ML-DFT-r2SCAN predicts that HfTa₆Mo₅ (space group R3, No. 146) has a Drude plasma frequency of 5.43 eV.
ML-DFT-r2SCAN predicts that VMn3Pd12 (space group P4/mmm) has a Drude plasma frequency of 3.83 eV.
ML-DFT-r2SCAN gives Sr₂Ag₃Sc₄Ga (space group P4̄m2, No. 115) a Drude plasma frequency of 2.26 eV.
ML-DFT-r2SCAN predicts that LuFe₂Al₁₀ (space group Cmcm, No. 63) has a Drude plasma frequency of 1.97 eV.
ML-DFT-r2SCAN gives Sc₂FeAu₃ (space group R3̄m, No. 166) a Drude plasma frequency of 3.54 eV.
ML-DFT-r2SCAN predicts that Sr₄Pt₉Al₁₃ (space group P6̄m2, No. 187) has a Drude plasma frequency of 3.86 eV.
ML-DFT-r2SCAN gives SrTi₂Sb₂O (space group P4/mmm, No. 123) a Drude plasma frequency of 1.40 eV.
ML-DFT-r2SCAN predicts that NbCr3Fe4Co4Ge4 (space group F-43m) has a Drude plasma frequency of 1.87 eV.
ML-DFT-r2SCAN predicts that Nb7V7In2 (space group R-3) has a Drude plasma frequency of 1.90 eV.
ML-DFT-r2SCAN predicts that Y3Mg7ScZnAg2 (space group Ibam) has a Drude plasma frequency of 2.92 eV.
ML-DFT-r2SCAN predicts that Y5Pd4Ga (space group P4/mmm) has a Drude plasma frequency of 4.83 eV.
ML-DFT-r2SCAN gives Sr₄SbP₂ (space group Cmcm, No. 63) a Drude plasma frequency of 1.41 eV.
ML-DFT-r2SCAN gives SrCa₂Si₆ (space group Immm, No. 71) a Drude plasma frequency of 3.43 eV.
ML-DFT-r2SCAN gives ZrTaTiMnSi4 (space group Pnma) a Drude plasma frequency of 2.05 eV.
ML-DFT-r2SCAN predicts that TiNb2Mo (space group F-43m) has a Drude plasma frequency of 6.68 eV.
ML-r2SCAN+rVV10 gives La₂Bi (space group Ibam, No. 72) a Drude plasma frequency of 2.37 eV.